Machine-learning estimates, not calculations

| crystal | functional | work of separation [J/m²] |
|---|---|---|
| IrP$_3$(100) [Im-3]/CaSe(100) [Fm-3m] interface | ML-predicted r²SCAN+rVV10 | 0.5 |